Within ML-r²SCAN+rVV10, AcCdAsSe in #119 is found to have an average lattice thermal conductivity κ_L at 300 K without isotope scattering (Boltzmann transport equation, r2SCAN) of 1.92 W m-1 K-1.

GeAs2O7 in P21 was studied in ML-r²SCAN+rVV10, where its K_0 equals 75 GPa.

Ba₂PbO₄ (001) (I4/mmm) with a PbSe (100) (Fm-3m) overlayer was studied in ML-r²SCAN+rVV10 with HSE06 band edges, where its valence band lineup (PbSe measured from Ba₂PbO₄) equals 2.40 eV.

HfZrO₄ (001) (P2₁) [ferroelectric hafnia (100)] contacted by Ti (0001) (P6₃/mmc) was studied in ML-r²SCAN+rVV10 with HSE06 band edges (remark: this method failed a lab check), where its Schottky barrier Φ_n equals 1.06 eV.

(HfO₂)₀.₄₅(GeO₂)₀.₃₂(CaO)₀.₂₃ glass was studied in ML-DFT-r2SCAN (remark: a learned potential made the glass), where its static dielectric constant ε_0 equals 13.5.

Within ML-r²SCAN with HSE06's shift, Sr₀.₈B₀.₂O₀.₂₄₄N₀.₅₇ glass (remark: a learned potential made the glass; this method failed a lab check) is found to have an estimated Tauc gap of 2.51 eV.

Within ML-r²SCAN+rVV10, a (1 3 -3)-oriented AgCu₃S₈ surface in #12 is found to have a γ_surf of 0.47 J/m².

BN (0001) (P6₃/mmc) contacted by Ag (100) (Fm-3m) was studied in ML-r²SCAN+rVV10 with HSE06 band edges (remark: this method failed a lab check), where its Schottky barrier Φ_n equals 2.33 eV.